ML estimates for materials that may not exist

Ca8Y2Bi2S9O9 (No. 59), V_Ca
functional: ML-r2SCAN with HSE06 band edges
remark: further charges may be stable
transition level above valence band (+1/0): 0.07 eV

Ga2GeS4 (No. 12), Sr_Ga
functional: ML-DFT-HSE06
remark: further charges may be stable
transition level above valence band (+1/0): 0.06 eV

ZnSe (F-43m), Al on Zn's site
functional: ML-r2SCAN with HSE06 band edges
remark: further charges may be stable
transition level above valence band (+1/0): 2.40 eV

baghdadite (Ca3ZrSi2O9), La_Ca
functional: ML-DFT-HSE06
remark: further charges may be stable
transition level above valence band (+1/0): 5.48 eV

Ca4Bi2O (No. 139), S_Bi
functional: ML-r2SCAN+rVV10 with HSE06 band edges
remark: further charges may be stable
transition level above valence band (+1/0): 1.38 eV

MgSr7O8 (No. 156), Sr_i
functional: ML-DD-RSH-CAM
remark: further charges may be stable
transition level above valence band (+1/0): 6.09 eV

ZnSiN2 (No. 122), Si_N
functional: ML-DD-RSH-CAM
remark: further charges may be stable
transition level above valence band (+1/0): 2.34 eV

Ba2SrTeO6 (No. 148), F_O
functional: ML-DD-RSH-CAM
remark: further charges may be stable
transition level above valence band (+1/0): 5.25 eV

In2S3 (No. 167), P_S
functional: ML-DFT-HSE06
remark: further charges may be stable
transition level above valence band (+1/0): 0.82 eV

KS2O3 (No. 9), H_i
functional: ML-r2SCAN with HSE06 band edges
remark: further charges may be stable
transition level above valence band (+1/0): 2.39 eV

SrIn2S4 (No. 2), Sr_In
functional: ML-r2SCAN with HSE06 band edges
remark: further charges may be stable
transition level above valence band (+1/0): 0.76 eV

GaAl2P3 (No. 9), Si_Ga
functional: ML-r2SCAN with HSE06 band edges
remark: further charges may be stable
transition level above valence band (+1/0): 2.23 eV